# Surrogate-model predictions for real and hypothetical materials

[ML-PBEsol] TiNb2 [Fd-3m]: bulk elastic modulus = 153 GPa